Formula; Space group; System; Functional; Remark; (0/-) charge transition level above the VBM [eV]
trigonal Cs₂PdTeO₆; No. 164; Sr_Cs; ML-HSE06; further charges may be stable; 3.24
rhombohedral lutetium(III) telluride; No. 166; Lu_Te; ML-HSE06; further charges may be stable; 1.48
cubic calcium hafnate; No. 221; Hf_O; ML-r2SCAN with HSE06 band edges; further charges may be stable; 4.35
monoclinic Zn₂Sn₂AsP₃; No. 5; Al_Sn; ML-HSE06; further charges may be stable; 0.02
monoclinic SnSeTe; No. 14; N_Se; ML-r2SCAN+rVV10 with HSE06 band edges; further charges may be stable; 0.50
rhombohedral silver bismuth sulfide; No. 166; vanadium on the bismuth site; ML-r2SCAN with HSE06 band edges; further charges may be stable; 0.58
tetragonal AgCd₂AlTe₄; No. 121; N_Te; ML-DD-RSH-CAM; further charges may be stable; 0.10
tetragonal SrMg₃SiN₄; No. 88; B_N; ML-r2SCAN with HSE06 band edges; further charges may be stable; 2.14
NiSnF6; R-3; interstitial F; ML-r2SCAN with HSE06 band edges; further charges may be stable; 2.39
triclinic La₄Hf₃O₁₂; No. 1; V_Hf; ML-r2SCAN with HSE06 band edges; further charges may be stable; 1.54
orthorhombic CuBSe₂; No. 33; V_Cu; ML-HSE06; further charges may be stable; 0.07
rhombohedral LaMg₃Bi₃; No. 148; Li_Mg; ML-r2SCAN+rVV10 with HSE06 band edges; further charges may be stable; 0.00
orthorhombic Bi₂O₂(SeO₃); No. 39; C_O; ML-r2SCAN+rVV10 with HSE06 band edges; further charges may be stable; 2.31
barytocalcite barium calcium carbonate; -; Cl_O; ML-r2SCAN with HSE06 band edges; further charges may be stable; 3.54
BaTeS3; Pnma; Sb on Te's site; ML-r2SCAN+rVV10 with HSE06 band edges; further charges may be stable; 0.93
tetragonal Ca₄BeSi₂Sb₄P₄; No. 82; Al_Sb; ML-HSE06; further charges may be stable; 0.58
monoclinic indium tantalate; No. 13; Ti_Ta; ML-HSE06; further charges may be stable; 1.13
triclinic K₂Mg(H₂As₂O₇)₂·2H₂O; No. 2; Mg_K; ML-r2SCAN with HSE06 band edges; further charges may be stable; 4.39
Zn2As2O7; C2/c; Si on As's site; ML-HSE06; further charges may be stable; 0.86
monoclinic InGa₂Sb₃; No. 9; N_Sb; ML-r2SCAN+rVV10 with HSE06 band edges; further charges may be stable; 0.72
trigonal lithium hexathiohypodiphosphate; No. 164; N_S; ML-r2SCAN with HSE06 band edges; further charges may be stable; 0.66
rhombohedral Cs₈ThPt₆; No. 148; Y_Th; ML-r2SCAN+rVV10 with HSE06 band edges; further charges may be stable; 0.60
monoclinic Cu(C₄H₄N₂)(SCN); No. 4; V_N; ML-r2SCAN+rVV10 with HSE06 band edges; further charges may be stable; 1.06
Hf2(CN2)N2; P-3m1; Si on Hf's site; ML-r2SCAN with HSE06 band edges; further charges may be stable; 3.27
Mg2HfO4; C2/m; Al on Hf's site; ML-r2SCAN with HSE06 band edges; further charges may be stable; 1.58
tetragonal cadmium germanium phosphide; No. 122; Al_Ge; ML-r2SCAN with HSE06 band edges; further charges may be stable; 0.01
hexagonal LiBeAl₂Sb₃; No. 173; V_Al; ML-r2SCAN with HSE06 band edges; further charges may be stable; 0.11
cubic ordered Zn₀.₂₅Mg₀.₇₅O; No. 215; Zn_O; ML-HSE06; further charges may be stable; 4.53
cubic K₂PdHgH₆; No. 225; Ge_K; ML-r2SCAN with HSE06 band edges; further charges may be stable; 1.26
tetragonal AgIn₂AsS₂; No. 119; C_As; ML-HSE06; further charges may be stable; 0.10
tetragonal ordered Ga₀.₇₅Al₀.₂₅P; No. 121; C_P; ML-r2SCAN with HSE06 band edges; further charges may be stable; 0.04
Sr2Mg2P3; C2/m; Sr vacancy; ML-r2SCAN with HSE06 band edges; further charges may be stable; 0.11